Machine-learning estimates, not calculations

Within ML-estimated r²SCAN+rVV10, the R3̄m PtCoO₂ (011̄2)/I4̄2m Cu₂ZnGeS₄ (001) interface (remark: this method failed a lab check: work of separation) is found to have a work of separation of 0.8 J/m².
Within ML-estimated r²SCAN+rVV10, the P6₃/mmc Ti (0001)/P6/mmm BaAg₅ (101̄0) interface is found to have a work of separation of 2.8 J/m².
P63/mcm Ti5Si3(10-10) on P42/mnm CrO2(110) was studied in ML-estimated r²SCAN+rVV10, where its work of separation equals 4.8 J/m².
Within ML-estimated r²SCAN+rVV10, the Cr (110)/WO₂ (100) interface (remark: this method has passed no lab check, and failed one on pairs that react) is found to have a work of separation of 2.9 J/m².
Within ML-estimated r²SCAN+rVV10, Pm-3m ErMg(100) on Pm-3m FeCo(110) is found to have a work of separation of 3.2 J/m².
Within ML-estimated r²SCAN+rVV10, the Pnma Ni₃B (001)/P4₂/mnm MoO₂ (100) interface is found to have a work of separation of 2 J/m².
Within ML-estimated r²SCAN+rVV10, P63/mmc Ru(0001) on P4/nmm NdOCl(001) (remark: this method failed a lab check: work of separation) is found to have a work of separation of 0.6 J/m².
the Im3̄m Ta (111)/P6₃/mmc La (0001) interface was studied in ML-estimated r²SCAN+rVV10, where its work of separation equals 3.1 J/m².